This document contains no calculations or measurements, only machine-learned estimates of what each named method would give. Some random noise has been added.

We report the surrogate HSE06 neutral binding energy (referenced to the two isolated neutral defects, positive if pairing is favoured) for a complex of Ta substituting for Ge and Sn on the Ge sublattice at nearest-neighbour separation in SiGe as 0.5 eV.
Surrogate HSE06 | a dopant-vacancy complex of composition SiNV in germanium | vacancy-dopant cluster binding energy (amount by which the neutral cluster lies below all its isolated neutral parts) | about 1.2 eV
With exchange and correlation described by surrogate HSE06, the pair dissociation energy (energy needed to split the neutral pair into isolated neutral defects) for Y substituting for Si in the first coordination shell of W occupying one Si site in SiGe, ordered as zinc blende (the real alloy is random) is 1.2 eV.
Our surrogate HSE06 estimate of the defect-pair binding energy (all species neutral, positive for attraction) for a complex of an extra O atom between lattice sites and a single Cd atom replacing Ge at nearest-neighbour separation in germanium is 0.49 eV.
Checked the surrogate HSE06 neutral-pair binding energy (positive when the pair is more stable than its separate neutral parts) for SiGe, ordered as zinc blende (the real alloy is random) with Ni on the Si sublattice sitting right next to the B interstitial and got about 3.2 eV.
Within surrogate HSE06, the complex binding energy (sum of the two neutral formation energies minus that of the neutral pair) for Ga on the Si sublattice next to an extra Zr atom between lattice sites in SiGe (F-43m) comes to about 1.7 eV.
Method: surrogate HSE06; property: defect-pair binding energy; structure: the first-neighbour pair formed by Re occupying one Si site and the Zr_i defect in SiGe (F-43m) (remark: all defects neutral); value: about 2.5 eV.
The surrogate HSE06 data give the incremental interstitial binding energy for one Li atom in an interstitial position added to a dopant-vacancy complex of composition In3V in Si (Fd-3m) (remark: all defects neutral) as about 0.83 eV.
As for a defect pair in SiGe with substitutional N on the Ge site next to an extra Cr atom between lattice sites, the binding energy (neutral pair relative to its separate neutral parts, positive if bound) with surrogate HSE06 comes out at about 2.3 eV.
Note on the W_Ge substitutional defect as a nearest neighbour of one Zr atom in an interstitial position in Ge: binding energy (energy released when two neutral defects form a neutral pair) with surrogate HSE06 is about 1.8 eV.
Question: For substitutional H immediately neighbouring a substitutional Re atom in germanium, what is the neutral-pair binding energy (positive when the pair is more stable than its separate neutral parts) in surrogate HSE06? Answer: 1.3 eV.
The entry for P at a site normally held by Si next to Cr on the Ge sublattice in SiGe (F-43m) (remark: all defects neutral) records the surrogate HSE06 defect-defect binding energy as 2.00 eV.
System: a single C2ZnV defect in Ge; functional: surrogate HSE06; total complex binding energy (summed formation energies of the neutral constituents minus that of the neutral cluster): 1.2 eV.
Within the surrogate HSE06 approximation, the interstitial binding energy (relative to the existing neutral cluster and a distant neutral interstitial, positive if bound) for one O atom in an interstitial position bound to a vacancy decorated with four Be on adjacent substitutional sites in silicon takes the value 2.3 eV.
The value we adopt for the surrogate HSE06 association energy (energy released on pairing, with all species neutral) of interstitial Cl next to Ga at a site normally held by Si in Si (Fd-3m) is 0.85 eV.
